Surrogate-model predictions

| Compound | Method | Remark | Work of separation [J/m²] |
|---|---|---|---|
| I41/amd Sn(110) on Cmcm CaPtO3(010) | estimated r2SCAN+rVV10 | this method failed a lab check: work of separation | 2.9 |
| R-3m NaN3(01-12) with a P21/m NbSe3(10-1) overlayer | estimated r2SCAN+rVV10 | this method failed a lab check: work of separation | 0.3 |
| Pm-3m TmAu(110) with a Fddd TiGe2(111) overlayer | estimated r2SCAN+rVV10 | - | 2.3 |
| Pm-3m TmAu(111) with a P-6m2 WC(11-20) overlayer | estimated r2SCAN+rVV10 | - | 3.4 |
| NiAl(110) on an Al2SiO5(001) substrate | estimated r2SCAN+rVV10 | this method failed a lab check: a work of adhesion's change between two substrates | 1.1 |
| Pm-3m TiRe(100) on P63/mmc WS2(0001) | estimated r2SCAN+rVV10 | this method failed a lab check: work of separation | 1.6 |
| R-3m NaLuS2(10-14) with a Pm-3m TaIr3(100) overlayer | estimated r2SCAN+rVV10 | this method failed a lab check: work of separation | 2.1 |
| P-6m2 TaN(11-20) on P-3m1 Er2O2Se(0001) | estimated r2SCAN+rVV10 | this method failed a lab check: work of separation | 2.3 |
| Im-3m Li(110) with an I4/mcm Zr2Si(001) overlayer | estimated r2SCAN+rVV10 | - | 2 |
| P-3m1 MgBe2N2(10-11) on Pnnm RuAs2(010) | estimated r2SCAN+rVV10 | - | 0.7 |
| Im-3m Fe(100) on R-3m PtCoO2(01-12) | estimated r2SCAN+rVV10 | - | 3.2 |
| Immm Ti3B4(001) on Fm-3m TaN(100) | estimated r2SCAN+rVV10 | - | 5.2 |
| P63/m Si3N4(10-10) with a Fd-3m Fe3O4(111) overlayer | estimated r2SCAN+rVV10 | this method failed a lab check: work of separation | 2.9 |
| Pm-3m YAg(111) on R-3m PdCoO2(01-12) | estimated r2SCAN+rVV10 | - | 3 |
| I41/amd Mo2N(101) with a P-62m TaN(11-20) overlayer | estimated r2SCAN+rVV10 | - | 3.7 |
| I-42d CuGaS2(101) with a R-3m RbHoSe2(10-14) overlayer | estimated r2SCAN+rVV10 | - | 0.6 |
| Al3Sc(111) on an Al-terminated Ti2AlN(0001) substrate | estimated r2SCAN+rVV10 | this method has passed no lab check, and failed one on pairs that react | 2.4 |
| I-42m Cu2CdSnTe4(001) with a Fm-3m Co(100) overlayer | estimated r2SCAN+rVV10 | this method failed a lab check: work of separation | 2 |
| Pnma CaTiO3(100) with a Fm-3m BaO(100) overlayer | estimated r2SCAN+rVV10 | - | 0.7 |
| Fd-3m C(100) with a P42/mnm RuO2(100) overlayer | estimated r2SCAN+rVV10 | this method failed a lab check: work of separation | 5.3 |
| C2/m Ni3Sn4(001) on P-3m1 SrMg2Bi2(0001) | estimated r2SCAN+rVV10 | this method failed a lab check: work of separation | 1 |
| Fm-3m KF(100) with a Pm-3m Ti3InN(100) overlayer | estimated r2SCAN+rVV10 | this method failed a lab check: work of separation | 0.4 |
| P63/mmc Ti3Al(0001) with a Pnnm Pd2B(101) overlayer | estimated r2SCAN+rVV10 | - | 4.4 |
| P-3m1 SrMg2Bi2(10-11) with a P4/mmm NbIr(101) overlayer | estimated r2SCAN+rVV10 | this method failed a lab check: work of separation | 1.7 |